Formula  Symmetry  Functional  Result
cubic AsC32NbSi30  P-43m, #215  ML-DFT (r2SCAN)  electronic contribution to the dielectric constant from r2SCAN 7.27
Li2Zn2TeSe2  R-3m  ML-r2SCANh  high-frequency dielectric constant 5.65
hexagonal Ge4In4O21Sc2Si2  P-6m2, #187  ML-hybrid DFT (HSE06)  high-frequency dielectric constant 3.39
monoclinic Al15BiCs3Nb9O39  C2/c, #15  ML-DFT (r2SCAN)  high-frequency dielectric constant 4.13